crystal & symmetry & system & method & γ_surf [J m⁻²] \\
\hline
rhombohedral SbSiTe3(0001) surface & R-3 & - & ML-r2SCAN+D3 & 0.05 \\
ZnIn2Cl2F2 & C2/m & (110) surface & ML-r2SCAN+rVV10 & 0.23 \\
CsRbSn2Se3 & C2 & (100) surface & ML-r2SCAN+rVV10 & 0.23 \\
orthorhombic Th2Ge3Si4(111) surface & Cmce & - & ML-DFT-r2SCAN & 1.02 \\
cubic Ag6Ge4Si6P12S(100) surface & I-43m & - & ML-r2SCAN+rVV10 & 1.21 \\
orthorhombic Ca4O3Se(101) surface & Pmm2 & - & ML-r2SCAN+rVV10 & 0.88 \\
orthorhombic Sn2Rb3KTe6(021) surface & Cmce & - & ML-r2SCAN+rVV10 & 0.27 \\
rhombohedral S6Te(0001) surface & R-3m & - & ML-r2SCAN+D4 & 0.09 \\
TaW3B4 & Pm & (001) surface & ML-DFT-r2SCAN & 2.97 \\
orthorhombic Pd2Zr2Mg2N(100) surface & Amm2 & - & ML-DFT-r2SCAN & 1.40 \\
rhombohedral Zr4KTe8(0001) surface & R-3m & - & ML-DFT-PBEsol & 0.12 \\
trigonal Hf10Si7(20-21) surface & P-31m & - & ML-DFT-r2SCAN & 2.11 \\
rhombohedral Cd2TeSe(01-18) surface & R3m & - & ML-r2SCAN+rVV10 & 0.40 \\
triclinic Ca3K2Si3O10(100) surface & P-1 & - & ML-DFT-r2SCAN & 0.69 \\
tetragonal TiSc2N3(101) surface & P4/nmm & - & ML-DFT-r2SCAN & 1.79 \\
orthorhombic CrZn2Se3(150) surface & Imm2 & - & ML-DFT-r2SCAN & 0.44 \\